Machine-learning estimates for known or invented materials (not first-principles results)

Task: estimate the ML-HSE06 hybrid DFT result for BeScAlTiO6 in Pna2_1.
Answer: estimated band gap Eg 5.10 eV

Task: estimate the ML-HSE06 hybrid DFT result for ZrBr4 in P2/c.
Answer: estimated band gap Eg 3.79 eV

Q: What does ML-HSE06 hybrid DFT give for Cs2Ca2USiSb2S11 in C2/m?
A: The estimated band gap Eg is 2.31 eV.

Q: What does ML-HSE06 hybrid DFT give for LiIn3O4I2 in Amm2?
A: The estimated band gap Eg is 1.91 eV.

Task: estimate the ML-HSE06 hybrid DFT result for BeGaSiN3 in C222.
Answer: estimated band gap Eg 5.18 eV

Task: estimate the ML-HSE06 hybrid DFT result for Ba3Hg2B2O3F10 in Pnnm.
Answer: estimated band gap Eg 4.22 eV

Task: estimate the ML-HSE06 hybrid DFT result for Ba3TaCa4 in P4/mbm.
Answer: estimated band gap Eg 0.00 eV

Task: estimate the ML-GW (G0W0@r2SCAN) result for K10CaIn8TiS20 in P2/m.
Answer: estimated band gap Eg 2.40 eV

Q: What does ML-HSE06 hybrid DFT give for Ca5(HPO4)2(PO4)2·4H2O in C2/c?
A: The estimated band gap Eg is 7.24 eV.

Q: What does ML-HSE06 hybrid DFT give for Cr2Ga9Sb13 in R3m?
A: The estimated band gap Eg is 0.00 eV.

Q: What does ML-HSE06 hybrid DFT give for V6Au2Al2C3 in P-3m1?
A: The estimated band gap Eg is 0.00 eV.

Q: What does ML-HSE06 hybrid DFT give for Ca(NH3)2Cl2 in R-3m?
A: The estimated band gap Eg is 6.50 eV.

Q: What does ML-HSE06 hybrid DFT give for BaGaB4O8(OH)·H2O in P-1?
A: The estimated band gap Eg is 6.93 eV.

Task: estimate the ML-QSGW result for Cd4OSe3 in Pmn2_1.
Answer: estimated band gap Eg 1.93 eV

Q: What does ML-HSE06 hybrid DFT give for InGa3HgTe4Se3 in P21?
A: The estimated band gap Eg is 1.67 eV.

Q: What does ML-HSE06 hybrid DFT give for TlLaO3 in R-3c?
A: The estimated band gap Eg is 2.44 eV.

Q: What does ML-HSE06 hybrid DFT give for Ga2(B3O7)(OH) in Pnma?
A: The estimated band gap Eg is 6.29 eV.

Task: estimate the ML-DD-r2SCANH with spin-orbit coupling result for La3CrS6 in P21.
Answer: estimated band gap Eg 1.83 eV

Task: estimate the ML-HSE06 hybrid DFT result for AuInS2 in P2/c.
Answer: estimated band gap Eg 1.62 eV

Task: estimate the ML-HSE06 hybrid DFT result for Zr8Ti8O23 in Pmm2.
Answer: estimated band gap Eg 0.79 eV

Q: What does ML-HSE06 hybrid DFT give for Ca8STa5 in I-4?
A: The estimated band gap Eg is 0.00 eV.

Task: estimate the ML-HSE06 hybrid DFT result for Sn4Hf6N6Se5 in R-3m.
Answer: estimated band gap Eg 0.00 eV

Task: estimate the ML-HSE06 hybrid DFT result for C12H11ClN4O2Pd in C2/m.
Answer: estimated band gap Eg 3.33 eV

Task: estimate the ML-HSE06 hybrid DFT result for ZrSnSiO6 in P2_1/c.
Answer: estimated band gap Eg 4.97 eV